ML-HSE06 gives terbium oxyselenide (P-3m1) a n_max − n_min of 0.012.
ML-r²SCAN gives BaMnAsF (P4/nmm) a predicted slope of Eg versus the natural logarithm of volume of 1.32 eV.
ML-r²SCAN predicts that HfNbPt6 (P4/mmm) has a SOC-corrected cohesive energy of 6.24 eV/atom.
ML-r²SCAN gives Zn2Ga2Ni15Ge (P-6m2) a ρ of 9.2 g/cc.
ML-r2SCAN+rVV10 predicts that CsAgZrCl6 (P-31c) has a ρ of 3.09 g/cc.
ML-r²SCAN predicts that V6NiAl2 (P-62m) has a solar absorptance at zero transmittance of 41.1 %.
ML-r²SCAN gives ZrPd15PbAu5 (P21/m) a formation energy E_f calculated with spin–orbit coupling (SOC) of -0.26 eV/atom.
ML-r²SCAN predicts that Ho12Pt7In (I4/mcm) has a ΘD of 171 K.